We used a machine-learned model to estimate what the named method would give for every value below; these are not calculations or measurements. Some random noise has been added.

For reference, the estimated HSE06 sequential binding energy (energy with which the preformed neutral cluster holds one further neutral interstitial) for Ge containing one Hf atom in an interstitial position attached to a vacancy whose nearest neighbours include one Sn is 2.5 eV.
The estimated HSE06 pairing energy (isolated neutral defects minus neutral pair, positive if bound) for the N-on-Ge substitution and the Sn_Ge substitutional defect on neighbouring sites in germanium is 0.5 eV.
Q: What is the estimated r2SCAN bulk-to-interface transfer energy (dopant energy at the best interface site minus that in the semiconductor) for the Li_i defect in the interfacial region of TiAl3/Si(111) (remark: an idealized interface)? A: -1.0 eV.
The estimated r2SCAN value of the segregation energy (negative when the best interface site is more stable than a site inside the semiconductor) for S at an interstitial site located at the Si(110)/La boundary (remark: an idealized interface) is -4.76 eV.
Based on estimated r2SCAN, the interfacial segregation energy (energy at the preferred interface site, taking the semiconductor interior as zero) for amorphous Lu2O3 on Ge(001) with a single H interstitial at the interface (remark: an idealized interface; a learned potential made the glass) is estimated at -0.1 eV.
If estimated HSE06 is used for the dopant-decorated vacancy As3SbV in Si, the resulting total neutral-cluster binding energy is 6.9 eV.
The estimated r2SCAN number for the interfacial segregation energy of Pt at an interstitial site where OsB2 meets Ge(001) (remark: an idealized interface) is -2.5 eV.
Using estimated r2SCAN+rVV10, we find that the interfacial work of separation for Pt(111)/La2O3(0001) (A-type sesquioxide structure) with 5.3 atoms of S per square nanometre between film and substrate (remark: this method failed a lab check: a work of adhesion's change between two substrates) is about 0.7 J/m².
Density functional theory with estimated HSE06 puts the stepwise interstitial binding energy for the defect in germanium made by adding a single vanadium interstitial to a vacancy decorated with four Al on adjacent substitutional sites (remark: all defects neutral) at about 2.86 eV.
For reference, the estimated r2SCAN+rVV10 relaxed work of separation for Rh(001) in contact with X1 oxyorthosilicate-type La2SiO5(-101) across an interface containing 11.0 atoms/nm² of Cl (remark: this method failed a lab check: a work of adhesion's change between two substrates) is 1.0 J/m2.
Estimated r2SCAN+rVV10 relaxed separation work for the Sn(100)-on-LiNbO3(11-20) (lithium niobate structure) interface carrying 12.2 atoms of H per square nanometre (remark: this method failed a lab check: a work of adhesion's change between two substrates): about 0.2 J/m2.
